Estimates, from a fitted model

# ML-estimated refractive index; ML-estimated bulk modulus [GPa]
Al<sub>2</sub>Zn<sub>3</sub>Si<sub>3</sub>O<sub>12</sub> (Ia-3d, #230) is 1.77 179
Ir<sub>4</sub>Zn<sub>8</sub>Er<sub>16</sub>Ba<sub>17</sub>O<sub>57</sub> is 2.02 125
RuK<sub>2</sub>O<sub>3</sub> is 2.16 50
BrCdCl is 1.92 21.9
Al<sub>3</sub>Li<sub>5</sub>F<sub>14</sub> is 1.37 59
Cu<sub>2</sub>Rb<sub>2</sub>S<sub>3</sub>O<sub>12</sub> is 1.62 33.5
BrCl<sub>2</sub>HO<sub>4</sub>Se<sub>2</sub> is 1.95 12.8
Al1.6Ga0.4O3 is 1.78 220